ML-r2SCAN+rVV10 gives monoclinic Ba2CeNpS6 [P21/c] a hole effective mass of 9.8 m_0. ML-r²SCAN predicts that amorphous La34Al30Zr20Hf16 oxide (remark: a learned potential made the glass) has a static relative permittivity ε_r of 19.3. ML-r2SCAN+rVV10 with HSE06 band edges predicts that P4/nmm ZrSiSe(001) on P212121 As2O5(100) (remark: this method failed a lab check) has an electron barrier height of -0.03 eV. ML-PBEsol with spin–orbit coupling predicts that cubic MgCuGa [F-43m] has an electron-phonon resistivity at 300 K of 7.1 uOhm cm. ML-r²SCAN predicts that BCd2VO6 [Pnma] has an ε_∞ (r2SCAN) of 4.07. ML-r²SCAN predicts that (La,Tl)O_x-inserted amorphous SiO2/HfO2 (inserted cations: 50% La, 50% Tl) (remark: a learned potential made the glass; this method failed a lab check; the HfO2 is largely crystalline) has a threshold voltage shift of -0.916 V. ML-r²SCAN predicts that Sn3GeSe4 [Pmn21] (temperature: 300) has an average lattice thermal conductivity κ_L at room temperature without isotope scattering (Boltzmann transport equation, r2SCAN) of 1.18 W/mK. ML-r2SCAN with hybrid band edges predicts that the 1L MoS2–amorphous Si0.7Sr0.3O1.7 interface (remark: a learned potential made the glass; this method failed a lab check) has an electron tunneling barrier of 3.12 eV.